This document contains no calculations or measurements, only machine-learned estimates of what each named method would give. Some random noise has been added.

With the surrogate HSE06 functional, the neutral binding energy (referenced to the two isolated neutral defects, positive if pairing is favoured) for a complex of an extra Ru atom between lattice sites and a substitutional Au atom at nearest-neighbour separation in Ge works out to 1.51 eV.
For the defect in Si made by adding one Zr atom in an interstitial position to a cluster of four S substituted next to a vacancy, the surrogate HSE06 trap binding energy (last interstitial only, all species neutral, positive if trapped) is 1.48 eV.
Going by surrogate HSE06, the pair binding energy (neutral charge states, negative if unbound) for substitutional N on the Ge site and the Ge monovacancy side by side in SiGe, ordered as zinc blende (the real alloy is random) should be about 2.0 eV.
Based on surrogate HSE06, the neutral-pair binding energy (positive when the pair is more stable than its separate neutral parts) for the nearest-neighbour pair of the Ta interstitial and the Mo interstitial in Ge is estimated at 1.3 eV.
